Compound; Space group; Method; Imaginary part of the interband dielectric function at 2 eV
Ba-Ir-Cu-Pt compound Ba4IrCuPt2; P-6m2; ML-r²SCAN+rVV10; 9.6
palladium germanide Pd5Ge2; Cmc21; ML-r2SCAN; 18.8